| crystal | theory | remark | estimated Tauc gap [eV] |
|---|---|---|---|
| amorphous Zr66Ta29Ti5 oxide | ML-r2SCAN with HSE06's shift | a learned potential made the glass; this method failed a lab check | 4.70 |